Estimates for ideal, clean interfaces

Co$_{2}$MnSn(110) (Fm$\bar{3}$m)/NaRhO$_{2}$(10$\bar{1}$4) (R$\bar{3}$m) interface; ML-estimated r²SCAN+rVV10 (remark: this method failed a lab check: work of separation); work of separation: 2.4 J/m2